Calculated results with some random noise added

4H-silicon carbide (P6₃mc, no. 186), titanium-oxygen pair (Ti_Si–Oᵢ) by approximate DFT-HSE06 -> pairing energy (> 0 is attractive) for Fermi energy at mid-gap 1.13 eV
cubic yttrium oxide (Ia3̄, no. 206), zirconium-hydrogen pair (Zr_Y–Hᵢ) by approximate DFT-HSE06 -> pairing energy (> 0 is attractive) for (Zr_Y-Hᵢ)′′ from Zr_Y′ + Hᵢ′ 0.04 eV
bcc molybdenum (Im3̄m, no. 229), diffusion of interstitial boron by approximate DFT-r2SCAN -> migration barrier for 3D percolation 1.22 eV
o-hafnium oxide (Pca2₁, no. 29), vacancy-vacancy pair (Vac_O–Vac_O) by approximate DFT-HSE06 -> transition level ε(-2/-4) measured from the VBM 5.38 eV